Si3Ge(110) [diamond structure (100)]/YF3(010) junction | ML-r²SCAN+rVV10 (remark: this method failed a lab check) | interface separation energy: 0.47 J/m^2
MgAl2O4(110)/V3Ge(100) junction | ML-r²SCAN+rVV10 (remark: this method failed a lab check) | interface separation energy: 2.42 J/m^2
P21/m MoTe2(001) on P21/c Ca3WO6(001) | ML-r²SCAN+rVV10 (remark: this method failed a lab check) | interface separation energy: 0.43 J/m^2
TiTe2(0001)/RbHoSe2(10-11) junction | ML-r²SCAN+rVV10 (remark: this method failed a lab check) | interface separation energy: 0.20 J/m^2